Estimates, from a fitted model

Each compound, then its ML-estimated bulk modulus K [GPa]
Al0.7Fe0.3AsO4 = 57
LiCrPd2O6 [P21/c] = 60
AsN = 49.9
Ca0.92La0.08Co1.89As2 = 68
YbSrGe3SiN7 = 153
Tb4Ti4AgNO16 = 165
MgSrSi2O6 = 104
GdNi2.59Co0.41 [R-3m] = 123
MgCu2Te3 [Imm2] = 47.1
Mn3Sb2O8 = 154
Rh4In12Na [Im-3] = 82
S5AsSn2 = 25.3
YMn6Si6 = 159
FeCs3F6 = 29.9
NiB6 = 212
ErTlTe2 = 33.3